Estimated by a model fitted to DFT

crystal & theory & remark & ideal work of separation [J/m2] \\
\hline
CuAu(101) on a SrF$_{2}$(111) substrate & estimated r2SCAN+rVV10 & this method failed a lab check: a work of adhesion's change between two substrates & 0.46 \\
Pnma BaCl2(001) on F-43m ZnSe(111)B & estimated r2SCAN+rVV10 & - & 0.63 \\
TaAs(001) [I4$_{1}$md]/YPd$_{3}$(111) [Pm$\bar{3}$m] stack & estimated r2SCAN+rVV10 & - & 3.62 \\
NdCd(110) [Pm$\bar{3}$m]/NaErS$_{2}$(10$\bar{1}$4) [R$\bar{3}$m] stack & estimated r2SCAN+rVV10 & this method failed a lab check: work of separation & 1.24 \\